Estimates, from a fitted model

# ML-estimated band gap [electron volts]; ML-estimated temperature of fusion [K]; ML-estimated Debye temperature θ_D [K]; ML-estimated coefficient of thermal conductivity [W/(m K)]
Zn2Ge = 0.71 790 321 21.4
Rb3Er3P4S15.84Se0.16 (space group P21/c) = 2.80 1100 216 1.00
La2HfS0.6Zr0.4O7 = 4.88 2200 399 1.79
K2SmP2Te2.8S4.2 = 1.95 960 179 0.82
LaTb3Cr6S15 = 0.99 1700 362 1.46
KSrP0.98S4F0.02 = 3.84 1100 239 1.19
CoS3 = 1.22 1100 485 8.1
Na3GaSe4 = 2.10 930 200 0.90
Si0.36Sn0.64 = 0.59 780 282 16.8
Ti2.92Zr0.08O5 = 0.33 2000 634 3.04
calcium orthotellurate (Ca3TeO6) = 4.21 2400 523 3.40
Sn6Te10Tl = 0.36 760 147 0.54
SrSe0.98S0.02 = 3.90 2300 261 6.4
Na4ScReO7 = 2.73 1300 420 1.87
Na2Fe3(GeS4)2 = 1.73 1100 271 1.76
Hg2GeTe4 = 0.57 810 145 0.67